- interface of Ge with Si0.15625Ge0.84375, pseudomorphic on GaAs(110): ML-HSE06+SOC (remark: this method failed a lab check) valence band offset Ev(first layer) − Ev(second layer) 0.1 eV